Estimated by a model fitted to DFT

Compound	Functional	Remark	Result
TbHg (110) (Pm-3m) on a NaNO3 (10-11) (R-3c) substrate	ML-r²SCAN+rVV10	this method failed a lab check: work of separation	interface separation energy 1.37 J/m^2
interface between Ta (110) and In2O3 (11−20) (corundum type)	ML-r²SCAN+rVV10	this method failed a lab check: a work of adhesion's change between two substrates	work of interfacial separation per unit area 3.81 J/m^2
interface between Bi (0001) and CuAl2-type Ta2B (101)	ML-r²SCAN+rVV10	this method has passed no lab check, and failed one on pairs that react	work of interfacial separation per unit area 2.01 J/m^2
P4/mcc TaTe4(100) on P-3m1 Pr2O3(0001)	ML-r²SCAN+rVV10	this method failed a lab check: work of separation	interface separation energy 0.59 J/m^2
PdCu3 (100) (Pm-3m) on a SrO (100) (Fm-3m) substrate	ML-r²SCAN+rVV10	this method failed a lab check: work of separation	interface separation energy 1.1 J/m^2
RbNdS2 (10-11) (R-3m) on a CaI2 (0001) (P-3m1) substrate	ML-r²SCAN+rVV10	-	interface separation energy 0.16 J/m^2
NbN (10-11) (P-6m2) on an In (001) (I4/mmm) substrate	ML-r²SCAN+rVV10	-	interface separation energy 2.52 J/m^2
InTe (110) (Fm-3m) on a Ga2O3 (100) (C2/m) substrate	ML-r²SCAN+rVV10	this method failed a lab check: work of separation	interface separation energy 0.43 J/m^2